compound, space group, case, theory, remark, result
stack with a mixed oxide of gallium (75%) and germanium (25%) between amorphous SiO2 and amorphous HfO2, -, -, ML-r2SCAN meta-GGA, a learned potential made the glass; this method failed a lab check; the HfO2 is largely crystalline, shift in threshold voltage 0.111 V
YGa3Cu4Au20, P4/mmm, -, ML-HSE06 hybrid DFT, -, estimated electronic band gap 0.00 eV
Pd3Cu2, R-3m, (0001) surface, ML-RPBE, -, carbon adsorption energy calculated with the RPBE functional 2.46 eV
(110) B2NbNi4 surface, Cmmm, -, an ML model of the study of adsorption in HSE06+D4 (starting from r2SCAN's structures), -, F adsorption energy (HSE06+D4) -1.65 eV
Au4NiSc5, P4/mmm, -, ML-r2SCAN meta-GGA, -, estimated electronic band gap 0.00 eV
W(110)/polar orthorhombic hafnia-structured ZrO2(110) interface, -, -, ML-r2SCAN+rVV10, this method failed a lab check, work of separation 2.06 J/m^2
As6Ca2MgP3, R3m, -, ML-HSE06 hybrid DFT, -, estimated electronic band gap 0.00 eV
Ti3AlC2 deposited on β-Ga2O3(100), -, -, ML-r2SCAN with HSE06 band edges, this method failed a lab check, electron barrier height 0.02 eV
"orthorhombic SrBi2Ta2O9(100)/monoclinic TaON(100) heterojunction, lattice match 2", -, -, ML-r2SCAN+rVV10 with HSE06 band edges, -, valence band offset of the film with respect to the substrate -0.84 eV
(11-2) AlCa3Si3 surface, C2/m, -, ML-RPBE, -, CO adsorption energy (RPBE) -0.77 eV
(100) K2LiO4Sb surface, I-4, -, ML-r2SCAN meta-GGA, -, ionization energy 5.73 eV
Ag2F18NaPuU2, P21/c, -, ML-r2SCAN+U, -, formation energy from the elements -3.20 eV per atom
AlHf2N5Zr, Cmcm, -, ML-r2SCAN meta-GGA, -, estimated electronic band gap 0.56 eV
AlLiMg, P4mm, -, ML-GGA-PBEsol, -, resistivity ρ at 300 K 8.8 μΩ-cm
Al5CuFeRh5, Cmmm, -, ML-r2SCAN meta-GGA, -, estimated electronic band gap 0.00 eV
Hg2MnS4Tl2, C2/c, -, ML-r2SCAN+rVV10, -, bulk modulus B 24.3 GPa
GaLa3O6, Cmc21, Mn_{Ga}, ML-HSE06 hybrid DFT, further charges may be stable, ε(0/−) − Ev 2.78 eV
non-crystalline Ga0.26As0.13Sb0.1Se0.51, -, -, ML-r2SCAN+rVV10, a learned potential made the glass, ΔEf -0.39 eV per atom
Hf2MoO6, P-1, -, ML-r2SCAN+rVV10, -, shear modulus 119 GPa
stack with a mixed oxide of titanium (75%) and technetium (25%) between amorphous SiO2 and amorphous HfO2, -, -, ML-r2SCAN meta-GGA, a learned potential made the glass; this method failed a lab check; the HfO2 is largely crystalline, shift in threshold voltage -0.243 V
ordered In0.625Ga0.375, Cmmm, "interstitial indium diffusion, path: the easiest", ML-r2SCAN on a learned potential's paths, -, migration energy barrier 0.06 eV
VSi2 deposited on 6H-SiC(000-1), -, -, ML-r2SCAN with HSE06 band edges, this method failed a lab check, electron barrier height 1.32 eV
Pu, P63/mmc, dilute Rh impurity, ML-r2SCAN meta-GGA, -, dissolution energy from the elemental solute -1.01 eV
hexagonal Zr(10-10)/tetragonal K2HgO2(001), -, -, ML-r2SCAN+rVV10 with HSE06 band edges, this method failed a lab check, electron barrier height 0.99 eV
Na2LiSb, P63/mmc, -, ML-r2SCAN+rVV10, -, estimated electronic band gap 1.18 eV
AgLaLiS4Y, P-6m2, -, ML-HSE06 hybrid DFT, -, electronic contribution to the dielectric constant 5.49
YMoW2O6, Ia-3, -, ML-r2SCAN+U, -, bulk modulus B 183 GPa
C3Sc2Y2, C2/m, "V_{Sc} (q = 0), at the Sc-rich extreme", ML-r2SCAN meta-GGA, -, formation energy E_f 4.73 eV
non-crystalline Si0.48As0.02Te0.5, -, -, ML-r2SCAN+D3, a learned potential made the glass, formation energy E_f 0.02 eV per atom
(01-12) Al2Cu4Zr3 surface, P-3m1, -, ML-r2SCAN meta-GGA, -, E_vac − EF 3.87 eV
(0001) BaH2Ti2 surface, P-3m1, -, ML-r2SCAN meta-GGA, -, E_vac − EF 2.39 eV
non-crystalline Te0.87Ta0.13O2.065, -, -, ML-HSE06 hybrid DFT, a learned potential made the glass, estimated bandgap with tail states 3.35 eV